# ML estimates (not calculations)

Task: estimate the ML-r2SCAN result for the (100) surface of Ni in Fm-3m.
Answer: electron work function 4.84 eV

Task: estimate the ML-r2SCAN result for AgV2Ga2(112) in I4/mmm.
Answer: electron work function 4.29 eV

Q: What does ML-r2SCAN give for Sc5TaNbNi4Au5(111) in P4/mmm?
A: The electron work function is 3.77 eV.

Q: What does ML-r2SCAN give for the (0001) surface of BaHf3N4 in R-3m?
A: The electron work function is 2.81 eV.